Estimates for ideal, clean interfaces

- Fm-3m Al(111) on P21/m HfTe3(001): ML-predicted r²SCAN+rVV10 work of separation W_sep 0.76 J m⁻²
- HfSiS(001) (P4/nmm)/ScAlO3(100) (Pnma) interface: ML-predicted r²SCAN+rVV10 (remark: this method failed a lab check: work of separation) work of separation W_sep 0.38 J m⁻²
- Cu(110) (Fm-3m)/BaNb7O9(001) (P4/mmm) interface: ML-predicted r²SCAN+rVV10 work of separation W_sep 1.39 J m⁻²
- Ni3Si(100) (Pm-3m)/ErMg(100) (Pm-3m) interface: ML-predicted r²SCAN+rVV10 work of separation W_sep 3.9 J m⁻²
- P63/mmc Mg(10-10) on Fm-3m Ir(111): ML-predicted r²SCAN+rVV10 work of separation W_sep 3.49 J m⁻²
- TiRu(111) (Pm-3m)/Nb(110) (Im-3m) interface: ML-predicted r²SCAN+rVV10 work of separation W_sep 4.62 J m⁻²
- P63/mmc MoTe2(0001) on Cmcm CaSO4(001): ML-predicted r²SCAN+rVV10 work of separation W_sep 0.25 J m⁻²
- FeAs2(010) (Pnnm)/Ca3V2O8(201) (C2/m) interface: ML-predicted r²SCAN+rVV10 work of separation W_sep 0.5 J m⁻²
- Gd2BiO2(001) (I4/mmm)/BaAu2P4(001) (Fddd) interface: ML-predicted r²SCAN+rVV10 (remark: this method failed a lab check: work of separation) work of separation W_sep 2.43 J m⁻²
- Ni2B(101) (I4/mcm)/Pd4Se(100) (P-421c) interface: ML-predicted r²SCAN+rVV10 work of separation W_sep 3.69 J m⁻²
- FePt(100) (P4/mmm)/ThN(100) (Fm-3m) interface: ML-predicted r²SCAN+rVV10 work of separation W_sep 3.59 J m⁻²
- film of V(110) on NiSi2(111) (fluorite type): ML-predicted r²SCAN+rVV10 (remark: this method has passed no lab check, and failed one on pairs that react) work of separation W_sep 4.03 J m⁻²
- Ti2InN(0001) (P63/mmc)/RbHoS2(0001) (R-3m) interface: ML-predicted r²SCAN+rVV10 (remark: this method failed a lab check: work of separation) work of separation W_sep 0.41 J m⁻²
- Pm-3m CuAu3(111) on P63/mmc LiNbO2(0001): ML-predicted r²SCAN+rVV10 (remark: this method failed a lab check: work of separation) work of separation W_sep 1.11 J m⁻²
- Re(0001) (P63/mmc)/Nb6C5(021) (C2/m) interface: ML-predicted r²SCAN+rVV10 work of separation W_sep 4.17 J m⁻²
- Pt(100) (Fm-3m)/Lu(10-10) (P63/mmc) interface: ML-predicted r²SCAN+rVV10 work of separation W_sep 5.96 J m⁻²